Machine-learning estimates, not calculations

Calculations on the N_O-Be_Si associate in α-quartz SiO₂ (No. 154) with ML-HSE (remark: shallow levels aren't counted) yield a transition level above valence band (+2/+1) of 1.05 eV.
Calculations on the Ti_B-Hf_B associate in hexagonal BN with surrogate HSE (remark: shallow levels aren't counted) yield a transition level above valence band (0/-1) of 4.59 eV.
With ML-estimated HSE, we obtain for the B_Si-As_Si associate in β-Si₃N₄ (remark: shallow levels aren't counted) a transition level above valence band (+1/0) of 0.23 eV.
With ML-HSE, we obtain for the Se_O-Sb_Al associate in alpha-Al₂O₃ (No. 167) (remark: shallow levels aren't counted) a transition level above valence band (+2/0) of 4.56 eV.
Calculations on Ba on Zr's site next to Ta on Hf's site in HfZrO4 (Pc) (an ordered alloy) with ML-estimated HSE (remark: shallow levels aren't counted) yield a transition level above valence band (+1/-1) of 1.41 eV.
Calculations on the Liᵢ-Si_C associate in 4H-SiC with ML-HSE (remark: shallow levels aren't counted) yield a transition level above valence band (+1/-1) of 3.02 eV.
Calculations on a defect pair of the vanadium interstitial and Sn substituting for Ga in GaN with surrogate HSE (remark: shallow levels aren't counted) yield a transition level above valence band (+2/+1) of 2.37 eV.
With ML-estimated HSE, we obtain for the Naᵢ-Se_O associate in HfSiO₄ (No. 141) (remark: shallow levels aren't counted) a transition level above valence band (+1/-1) of 5.96 eV.
Calculations on Ba on Hf's site next to La on Hf's site in monoclinic HfO2 (P21/c) with surrogate HSE (remark: shallow levels aren't counted) yield a transition level above valence band (+1/0) of 0.48 eV.
Calculations on C on O's site next to interstitial N in hexagonal La2O3 (P-3m1) with ML-HSE (remark: shallow levels aren't counted) yield a transition level above valence band (+5/+3) of 2.35 eV.
Calculations on As on W's site next to Nb on W's site in 2H-WSe2 (P63/mmc) with surrogate HSE (remark: shallow levels aren't counted) yield a transition level above valence band (-1/-2) of 0.75 eV.
With ML-HSE, we obtain for a substitutional N impurity at the O site complexed with a substitutional K impurity at the Ti site in anatase (titanium(IV) oxide) (remark: shallow levels aren't counted) a transition level above valence band (-1/-4) of 2.67 eV.
With ML-estimated HSE, we obtain for the Clᵢ-S_O associate in β-Ga₂O₃ (No. 12) (remark: shallow levels aren't counted) a transition level above valence band (+3/+1) of 1.41 eV.
With ML-HSE, we obtain for Ag on Al's site next to Ta on Al's site in wurtzite AlN (P63mc) (remark: shallow levels aren't counted) a transition level above valence band (+2/+1) of 0.28 eV.
Calculations on the Nᵢ-Ta_Zn associate in ZnO with ML-HSE (remark: shallow levels aren't counted) yield a transition level above valence band (+3/+2) of 0.13 eV.
Calculations on C on O's site next to In on Zr's site in monoclinic ZrO2 (P21/c) with estimated HSE (remark: shallow levels aren't counted) yield a transition level above valence band (+5/+3) of 2.55 eV.
Calculations on the Fᵢ-Cl_C associate in diamond (C) with ML-predicted HSE (remark: shallow levels aren't counted) yield a transition level above valence band (+2/+1) of 1.75 eV.